Estimates, from a fitted model

# ML-estimated highest phonon frequency [cm⁻¹]; ML-estimated formation energy [eV/atom]; ML-estimated thermal conductivity [W m⁻¹ K⁻¹]
Cs$_{2}$Y$_{2}$Ti$_{3}$O$_{10}$ 850 -3.30 1.5
YV2Sb3O14 990 -2.18 3.0
V16H8F2Br2O2 1200 -0.79 5.9
K$_{3}$SrI$_{5}$ 140 -1.79 0.9
Lu3Nb3PbSeO15 890 -2.85 1.4
Zn$_{2}$FeBO$_{5}$ 1200 -2.01 5.1
K$_{4}$ZnAg$_{2}$Bi$_{2}$Cl$_{14}$ 300 -1.44 0.34
CrOsAs 340 -0.16 8
CaDyFe$_{2}$O$_{5}$ 670 -2.62 3.3
Tl$_{0.85}$K$_{0.15}$CrP$_{2}$O$_{7}$ 1200 -2.35 2.5
Pbam BiMn$_{2}$S$_{5}$ 360 -0.63 1.4
CrH$_{12}$I(N$_{2}$O)$_{2}$ 3200 -0.55 1.6
GeCrO$_{2}$ 650 -1.71 29
RbP(SiO$_{3}$)$_{3}$ 1300 -2.92 2.2
Sr$_{2}$MgP$_{2}$ 320 -1.18 2.1
Ba1.9Sr0.1TiGe2O8 910 -2.78 1.7
Pnnm AgO$_{2}$ 740 0.08 12
NbAsO 530 -1.55 6.4
Sr$_{2}$ZnSeO$_{6}$ 770 -2.20 2.4
KPbNO 1000 -0.64 2.2
Co₂ErCa₄Ge₂₅ 290 -0.26 11
WGeO$_{4}$ 840 -1.97 6.5
La2ZnO4 610 -3.18 2.7
Cs2RbVS4 490 -1.33 0.75